# ML estimates for materials that may not exist (not simulated directly)

ML-r2SCAN meta-GGA run on O4PbZr (I41/a) (remark: without LO-TO splitting) finished: highest Γ-point phonon frequency = 664 cm-1
ML-r²SCAN+rVV10 run on amorphous silicon-arsenic-selenium (23 at.% Si, 16 at.% As and 61 at.% Se) (remark: a learned potential made the glass) finished: density = 3.57 g/cm³
ML-r2SCAN meta-GGA run on Cr2(SiN2)3 (P63/mmc), (10-12) surface finished: surface energy = 2.24 J/m^2
ML-DD-RSH-CAM run on Mg2SeTe (P3m1), vacancy on the Se sublattice (VSe) (remark: further charges may be stable) finished: acceptor ionization energy (0/-1) = 3.23 eV
ML-HSE06+SOC run on junction between Ge and Al0.5In0.5As0.5P0.4375Sb0.0625 grown on Si0.75Ge0.25(110) (remark: this method failed a lab check) finished: band offset CBM(second layer) − CBM(first layer) = -0.16 eV
ML-r²SCAN+rVV10 run on amorphous Ti82Zn8Ge6In4 oxide (remark: a learned potential made the glass) finished: Young's modulus of elasticity = 117 GPa
ML-r²SCAN with HSE06 band edges run on WNi4/BeTe(001) Schottky junction (remark: this method failed a lab check) finished: Schottky barrier Φn = 2.17 eV
ML-r²SCAN+rVV10 with HSE06 band edges run on Tl(0001)–monolayer ZrNCl interface (remark: this method failed a lab check) finished: Schottky barrier Φn = 0.10 eV
an ML model of the study of adsorption in HSE06 (starting from r²SCAN's structures) run on Ag4Ga2Al (P-1), (010) surface finished: E_ads(F) from HSE06 = -0.74 eV
an ML model of a learned potential run on amorphous silicon-selenium (48 at.% Si and 52 at.% Se) finished: density = 3.16 g/cm³
ML-r2SCAN meta-GGA run on amorphous copper-niobium alloy (65 at.% Cu and 35 at.% Nb) (remark: a learned potential made the glass; the modulus is about 15% above a fully relaxed glass's) finished: Young's modulus of elasticity = 109 GPa
ML-r²SCAN with HSE06 band edges run on orthorhombic Bi2O5Si (Cmc21), C dopant on an O site (CO) (remark: further charges may be stable) finished: acceptor ionization energy (0/-1) = 2.21 eV
ML-r2SCAN meta-GGA run on a-Si21.3Al8.5La7O58.2N5.1 (remark: a learned potential made the glass) finished: formation energy E_f = -2.96 eV/atom
ML-r2SCAN meta-GGA run on Al2B2O9Sr3 (Cmm2) finished: static k value = 8.6
ML-HSE06 hybrid DFT run on amorphous germanium-arsenic-tellurium (16 at.% Ge, 75 at.% As and 9 at.% Te) (remark: a learned potential made the glass) finished: predicted electronic gap not counting tail states = 1.59 eV
ML-HSE06 hybrid DFT run on CaNi2As2 (P4/nmm) finished: predicted band gap = 0.00 eV
ML-RPBE run on Pd4TiZn5 (P4/mmm), (102) slab finished: RPBE-calculated carbon adsorption energy ΔE_C* = 2.46 eV
ML-r²SCAN, quasi-harmonic to first order run on CSb2ScY3 (Cm) finished: mean linear thermal expansion coefficient at 300 K from r2SCAN = 10.2 ppm/°C
ML-r²SCAN+rVV10 run on a-In35.8Hf3.5O60.7 (remark: a learned potential made the glass) finished: Young's modulus of elasticity = 112 GPa
ML-r²SCAN+rVV10 run on BaCo2Si2 (Pnma) finished: E_f = -0.35 eV/atom
ML-r2SCAN meta-GGA run on InLa2Ni (Fm-3m) finished: predicted band gap = 0.00 eV
ML-r²SCAN+rVV10 run on SnCO4 (I-4), (100) surface finished: ionization energy = 8.58 eV
ML-r²SCAN+rVV10 run on H33C14Br3Cl6O3F7 (P-1) finished: rigidity modulus = 5.5 GPa
ML-r2SCAN meta-GGA run on K2MoO6Se (P21/c), (001) slab finished: surface energy = 0.23 J/m^2